Compound & Symmetry & Theory & Surface energy [J/m²] \\
\hline
SnTa$_{3}$(111) surface & Pm-3m, #221 & ML-r²SCAN & 1.87 \\
Y$_{3}$Zr$_{2}$Si$_{2}$Sb(011) surface & Cmcm, #63 & ML-r²SCAN & 1.36 \\
MnPd$_{3}$Ga$_{2}$(112) surface & P4/mmm, #123 & ML-r²SCAN & 1.27 \\
KAuP$_{2}$(11-1) surface & C2/c, #15 & ML-r²SCAN & 0.34 \\